Rough figures, taken from calculations and perturbed at random

| compound | space group | system | method | remark | result |
|---|---|---|---|---|---|
| GeO2 | - | Zr atom at an interstitial site, q = +2, α-quartz | approximate r2SCAN | At the highest saddle the closed shell isn't the lowest electronic state | migration energy (along [0 0 1]) 1.99 eV |
| monoclinic ZrO2 | - | complex of La in place of one Zr atom and a Mg_Zr substitution | approximate HSE06 | the host may rearrange around La_Zr–Mg_Zr(+1); a lower state of La_Zr–Mg_Zr(+1) may be missing; the host may rearrange around Mg_Zr(+1) | binding energy (positive if they attract) (La_Zr(0) + Mg_Zr(+1) → La_Zr–Mg_Zr(+1)) 0.9 eV |
| hafnon, HfSiO4 | - | single La atom replacing Hf immediately neighbouring the Ti_Hf substitutional defect | approximate HSE06 | - | fixed-charge binding energy for La_Hf(+1) + Ti_Hf(+1) → La_Hf–Ti_Hf(+2) 0.5 eV |
| Sc2O3 | - | interstitially diffusing H in the -1 charge state, bixbyite | approximate r2SCAN | - | kinetic barrier to long-range diffusion (in all three dimensions) 1.41 eV |
| diamond-cubic Ge | Fd-3m | B on Ge's site next to a vacancy of Ge | approximate HSE06 | - | defect-pair binding energy for B_Ge(-1) + v_Ge(-1) → B_Ge–v_Ge(-2) -0.06 eV |
| AlAs | - | Sb_As with a neighbouring V_As [+1], zinc-blende | approximate r2SCAN | The lowest form's or the saddle's largest moves, in the smaller cell and then in HSE06, add up to over 0.8 Å, so HSE06's value is less sure | diffusion barrier (in all three dimensions) 2.87 eV |
| β-Ga2O3 | - | C occupying one O site directly beside the Ge-on-Ga substitution | approximate HSE06 | the host may rearrange around C_O–Ge_Ga(+7); C_O–Ge_Ga(+7) may not be converged; C_O(+5) may not be converged | binding energy of the pair in charge state +7 -0.51 eV |
| 4H-SiC | P63mc | N in place of one C atom next to a N atom occupying a C site | approximate HSE06 | N_C–N_C(+1) may not be converged | stabilization energy of the pair in N_C(+1) + N_C(+1) + e⁻ → N_C–N_C(+1) -0.08 eV |
| m-HfO2 | - | nearest-neighbor pair of substitutional Ta on the Hf sublattice and a Sr_Hf substitution | approximate HSE06 | the host may rearrange around Sr_Hf(0) | neutral binding energy 3.52 eV |
| h-BN | P63/mmc | substitutional B on the N site and the Mg_B substitutional defect on neighbouring sites | approximate HSE06 | - | +1/0 level relative to the VBM 2.67 eV |
| ZrSiO4 | I41/amd | interstitial Co [+1], zircon-type, unpaired electrons: 2 | approximate HSE06 | By the program's test, r2SCAN's top is a crossing of two electronic states, and not a smooth saddle | activation energy for migration (along [0 0 1]) 0.67 eV |
| zinc-blende GaAs | - | first-neighbour pair formed by a vacant As site and a single Te atom replacing As | approximate HSE06 | the host may rearrange around Te_As–v_As(0); Te_As–v_As can rearrange into a lower defect | thermodynamic charge transition level (+2/0) from the valence band 0.14 eV |
| HfZrO4 | Pc | nearest-neighbour configuration of a single C atom replacing O and one H atom in an interstitial position, an ordered alloy | approximate HSE06 | - | reaction energy gain for C_O(-2) + H_i(+1) → C_O–H_i(-1) 1.63 eV |
| C | Fd-3m | substitutional Al on the C sublattice paired with O in place of one C atom | approximate HSE06 | - | fixed-charge binding energy for Al_C(-1) + O_C(-1) → Al_C–O_C(-2) 3.17 eV |
| Ta | Im-3m | Cu_Ta + V_Ta complex, bcc | approximate r2SCAN | - | migration barrier (in all three dimensions) 1.29 eV |
| wurtzite GaN | - | substitutional Cd on the Ga site paired with one O atom in place of a host N atom at nearest-neighbour distance | approximate HSE06 | - | energy released by the reaction Cd_Ga(-1) + O_N(+1) → Cd_Ga–O_N(0) 0.68 eV |